{"compound": "Ca3Rh2Au", "space_group": "P2/m", "method": "ML-r²SCAN", "AU": 0.37}
{"compound": "Ge2B2O5", "space_group": "No. 1", "method": "ML-r²SCAN", "AU": 2.54}